Formula	Symmetry	Theory	G [GPa]
Rh$_{3}$AuGa	#62	ML-r²SCAN	65
Mo$_{5}$MnGe$_{2}$	#140	ML-r²SCAN	108
Sr$_{2}$Ga$_{14}$SnSe$_{25}$	#2	ML-r2SCAN+rVV10	16.7
Mn$_{3}$WS$_{7}$Se	#160	ML-r2SCAN+rVV10	23.8
La3SeB	Pm-3m	ML-r²SCAN	34.9
Ba$_{2}$Zn$_{3}$CuGe$_{4}$	#115	ML-r²SCAN	35.4
Ti$_{3}$V$_{3}$SnW	#123	ML-r²SCAN	58
V$_{2}$OF$_{9}$	#2	ML-r2SCAN+U+rVV10	10.9
Ru$_{2}$NiAl	#225	ML-r²SCAN	106
Cu$_{2}$ScCrO$_{4}$	#164	ML-r2SCAN+U	54
YSc$_{2}$Mg$_{12}$Co	#10	ML-r²SCAN	23.5
Rb8PdPb3I12	P21/c	ML-r2SCAN+rVV10	6.4
SnC$_{6}$P$_{2}$F$_{18}$Cl$_{4}$	#14	ML-r2SCAN+rVV10	5.5
CoIrBi$_{6}$	#12	ML-r²SCAN	41.9
Ga$_{2}$GeBr$_{8}$	#12	ML-r2SCAN+rVV10	5.5
Y$_{4}$Mn$_{3}$H$_{14}$Rh$_{2}$	#51	ML-r²SCAN	57